Rough figures, taken from calculations and perturbed at random

| compound | symmetry | case | theory | remark | result |
|---|---|---|---|---|---|
| ZnS | - | substitutional Ga on the Zn sublattice diffusing with a Zn vacancy with charge -1, zinc-blende | approximate r2SCAN | - | rate-limiting migration barrier (in all three dimensions) 1.4 eV |
| Cu2O | Pn-3m | interstitial Zr diffusion, cuprite, charge +2 | approximate r2SCAN | r2SCAN's barrier changed by -0.39 eV from the smaller supercell to the larger, so it may not be converged in the cell's size; In r2SCAN another form that isn't compact lies up to 0.2 eV below the one that the barrier counts from; The lowest form's or the saddle's largest moves, in the smaller cell and then in HSE06, add up to over 0.8 Å, so HSE06's value is less sure; At the highest saddle the closed shell isn't the lowest electronic state | migration barrier (in all three dimensions) 0.33 eV |
| WSe2 | - | F interstitial in the -1 charge state, bulk 2H | approximate r2SCAN | r2SCAN's barrier changed by -0.10 eV from the smaller supercell to the larger, so it may not be converged in the cell's size | activation energy for migration (within the (0 0 1) plane) 0.98 eV |
| 4H-silicon carbide | - | substitutional vanadium on the Si site paired with substitutional B on the C site | approximate hybrid DFT (HSE06) | - | binding energy (positive if they attract) (B_C(-1) + vanadium_Si(0) → B_C–vanadium_Si(-1)) -0.1 eV |